Approximate values: calculated results with some random noise added.

For a complex of a N-for-P substitution and a Zn-for-Ga substitution in 3C-GaP, the approximate r2SCAN binding energy (positive if they attract) (N_P(0) + Zn_Ga(-1) → N_P–Zn_Ga(-1)) is 0.12 eV.
The predicted hole barrier from the lower sheet into the upper for Mo0.5W0.5Se2 on WSSe (remark: this method failed a lab check: barrier for holes), using approximate r2SCAN+rVV10 with HSE06 band edges, is about 0.36 eV.
In the approximate HSE06 description of a complex of a B-for-Al substitution and a Zr-for-Al substitution in wurtzite AlN, the binding energy (positive if they attract) (between neutral defects) is about 0.25 eV.
For interstitial Si diffusion in SnO2 (P4_2/mnm, No. 136, rutile, net charge +4) (remark: In r2SCAN a form with the displaced host atom further from the guest, or the host further rearranged, lies up to 0.2 eV below the lowest compact form), the upper bound on the migration barrier (in all three dimensions) at the approximate r2SCAN level of theory is about 2.99 eV.
